Estimated by a model fitted to DFT

Within estimated HSE06, a single Li atom replacing Hf in the first coordination shell of the Mn_Hf substitutional defect in polar orthorhombic HfO2 is found to have a charge-neutral pair binding energy of 0.91 eV.
A complex of Au substituting for C and B on the C site in 4H-SiC was studied in ML-HSE06, where its binding energy (positive if they attract) (Fermi level at the conduction band's bottom) equals -0.63 eV.